Estimates, from a fitted model

Columns: ML-estimated Young's modulus [gigapascals]; ML-estimated Debye characteristic temperature [kelvin]; ML-estimated melting temperature [kelvin]
Hf0.3Zr0.7B2 | 525 826 3500
Ge2F2O | 33 234 590
Cr0.28Tb0.69V0.03Ge0.06C0.94 (Fm-3m) | 190 427 2200
Nb$_{0.92}$Hf$_{0.08}$C$_{0.964}$ (niobium hafnium carbide) | 470 748 3600
Mg$_{4}$Ti$_{6}$C$_{7}$N$_{3}$ | 310 754 2200
InNi0.95Pt0.05 | 150 322 1300
Fe$_{2}$MoC$_{4}$ (iron molybdenum carbide) | 370 715 2000
Ta$_{0.16}$Fe$_{0.84}$ intermetallic | 240 397 1700
Y7Sb2 | 90 253 1900
Ti$_{0.03}$Nb$_{0.97}$C$_{0.969}$ (titanium niobium carbide) | 470 782 3700
BaCu$_{1.52}$In$_{0.48}$P$_{2}$ (barium copper indium phosphide) | 100 303 1400
TaMn$_{2}$ReO$_{8}$ (tantalum manganese rhenium oxide) | 160 405 1500
Ta$_{0.09}$V$_{0.91}$C (tantalum vanadium carbide) | 460 879 2900
CaGd$_{2}$Al$_{2}$O$_{7}$ (calcium gadolinium aluminum oxide) | 260 587 2100
SbS$_{2}$ | 42 218 810
ZrTiTaNbCrC$_{5}$ (Fm$\bar{3}$m, cubic) | 450 679 2900
SrO$_{12}$ (strontium oxide) | 23 242 440
Ce$_{2}$Ga$_{2}$Fe$_{15}$ intermetallic | 140 338 1500
V$_{0.24}$Ta$_{0.22}$Pt$_{0.54}$O$_{0.8}$N$_{0.2}$ | 230 346 1700
Ho$_{2}$Dy$_{2}$La$_{2}$Si$_{6}$O$_{21}$ | 150 457 2000
CrCoCu intermetallic | 210 441 1400
TiVS (titanium vanadium sulfide) | 230 535 2100
Os$_{3}$Fe$_{6}$Ga$_{3}$Ca$_{3}$N$_{5}$ | 190 354 1500
Co$_{3}$Ga$_{2}$ intermetallic | 190 406 1300